ML-HSE predicts that BaAg2TeSe (space group Amm2) has an electronic part of the relative permittivity (εel) of 7.19.